Estimates for ideal, clean interfaces

When the hexagonal Pt2B(0001)/cubic ZnTe(110) interface is calculated with estimated r²SCAN+rVV10 (remark: this method failed a lab check: work of separation), the work per unit area to separate the interface into two free surfaces is 1.51 J/m2.
When the tetragonal NdOCl(001)/cubic MgAl2O4(100) interface is calculated with estimated r²SCAN+rVV10, the work per unit area to separate the interface into two free surfaces is 1.51 J/m2.
When Pm-3m Fe4N(110) on Fd-3m YRh2(110) is calculated with estimated r²SCAN+rVV10, the work per unit area to separate the interface into two free surfaces is 4.23 J/m2.
We ran estimated r²SCAN+rVV10 on Al3Sc(111) on C(0001) (graphite structure) (remark: this method failed its lab check) and found that its reversible work per unit area to separate the interface into two free surfaces is 0.29 J/m2.
When the cubic Cr3Si(100)/cubic HoTe(100) interface is calculated with estimated r²SCAN+rVV10, the work per unit area to separate the interface into two free surfaces is 2.45 J/m2.
When the hexagonal Nb2GaC(10-10)/trigonal HfSe2(0001) interface is calculated with estimated r²SCAN+rVV10 (remark: this method failed a lab check: work of separation), the work per unit area to separate the interface into two free surfaces is 0.93 J/m2.
We ran estimated r²SCAN+rVV10 on the cubic PrCd(110)/orthorhombic NiGe(001) interface and found that its work per unit area to separate the interface into two free surfaces is 2.42 J/m2.
We ran estimated r²SCAN+rVV10 on the orthorhombic IrSi(101)/cubic LaCd(111) interface and found that its work per unit area to separate the interface into two free surfaces is 2.76 J/m2.